Predictions of a model fitted to DFT for possibly hypothetical materials (not simulated directly).

compound & space group & method & shear modulus [GPa] \\
\hline
Ni8Ge2Ga & #12 & ML-r²SCAN & 58 \\